Provenance: each value below was estimated by a machine-learned model emulating the named method, and none was calculated or measured. Some random noise has been added.

The ML-estimated HSE06 association energy (energy released on pairing, with all species neutral) for Au at a site normally held by Sc in the first coordination shell of substitutional Si on the O site in Sc2O3 is 3.67 eV.
This section concerns a defect pair in SnO2 (P42/mnm) with Si on the Sn sublattice next to a vacant O site (remark: all defects neutral), whose defect-defect binding energy in ML-estimated HSE06 is 0.77 eV.
According to ML-estimated HSE06, the binding energy (energy released when two neutral defects form a neutral pair) for a single Au interstitial with an interstitial Zr atom as its nearest neighbour in wurtzite ZnO equals 1.93 eV.
For a pair of adjacent defects in zinc-blende ZnSe comprising interstitial Al and one Nb atom in an interstitial position, we find the ML-estimated HSE06 neutral binding energy (referenced to the two isolated neutral defects, positive if pairing is favoured) to be 1.7 eV.
ML-estimated HSE06 puts the pairwise binding energy for P occupying one F site paired with O on the F sublattice at nearest-neighbour distance in fluorite CaF2 (remark: all defects neutral) at 2.68 eV.
The pair binding energy (neutral charge states, negative if unbound) obtained with ML-estimated HSE06 for the nearest-neighbour configuration of an interstitial Ta atom and one Ti atom in an interstitial position in zinc-blende AlAs is 1.47 eV.
Density functional theory with ML-estimated HSE06 puts the neutral complex binding energy for the nearest-neighbour configuration of the F interstitial and Al at an interstitial site in zinc-blende ZnS at 4.5 eV.
The short answer is that the ML-estimated HSE06 binding energy (energy released when two neutral defects form a neutral pair) for one Ni atom in an interstitial position with one Cl atom in place of a host S atom as its nearest neighbour in ZnS is 0.9 eV.
As for the F-on-O substitution in the first coordination shell of the Ag-on-Ti substitution in rutile TiO2, the binding energy (neutral pair relative to its separate neutral parts, positive if bound) with ML-estimated HSE06 comes out at about 3.5 eV.
In the ML-estimated HSE06 description of substitutional Mg on the B site and a single S atom replacing N side by side in BN (F-43m) (remark: all defects neutral), the defect-pair binding energy is 4.5 eV.
In the ML-estimated HSE06 description of the first-neighbour pair formed by an extra Na atom between lattice sites and the Mo_i defect in CaF2, the pair binding strength (energy by which the neutral pair lies below its separate neutral constituents) is -0.1 eV.
For bulk 2H-MoS2 with Mg occupying one Mo site sitting right next to a single Fe atom replacing Mo, ML-estimated HSE06 gives the neutral complex binding energy as 1.17 eV.
The value we adopt for the ML-estimated HSE06 neutral binding energy (referenced to the two isolated neutral defects, positive if pairing is favoured) of the nearest-neighbour configuration of the Fe_Al substitutional defect and the Ru_Al substitutional defect in AlAs is 0.9 eV.
Going by ML-estimated HSE06, the defect-pair binding energy (all species neutral, positive for attraction) for the nearest-neighbour pair of the Fe_i defect and Sr on the C sublattice in diamond should be 7.2 eV.
According to ML-estimated HSE06, the neutral-state binding energy for one La atom in place of a host Zr atom and one Co atom in an interstitial position in adjacent positions in the HfZrO4 (Pc) lattice equals about 4.7 eV.
